Values estimated by a neural network.

| Formula | Theory | Remark | Result |
|---|---|---|---|
| GaSb/In0.25Al0.75As0.75Sb0.25 on InP(001) | ML-HSE06+SOC | this method failed a lab check | barrier height for electrons going from GaSb to In0.25Al0.75As0.75Sb0.25 0.0 eV |
| InAsSb (Sb fraction 0.1875)–InAs heterointerface, coherently strained to (001)-oriented AlSb | ML-HSE06+SOC | this method failed a lab check | barrier height for electrons going from InAs0.8125Sb0.1875 to InAs 0.0 eV |
| In0.625Ga0.375As0.9375P0.0625–AlAsSb (Sb fraction 0.5) heterointerface, coherently strained to (001)-oriented InAs | ML-HSE06+SOC | this method failed a lab check | barrier height for electrons going from In0.625Ga0.375As0.9375P0.0625 to AlAs0.5Sb0.5 1.0 eV |
| AlGaN (Al fraction 0.25)–ZnO heterointerface, coherently strained to (10−10)-oriented GaN | ML-HSE06+SOC | this method failed a lab check | barrier height for electrons going from Al0.25Ga0.75N to ZnO -0.6 eV |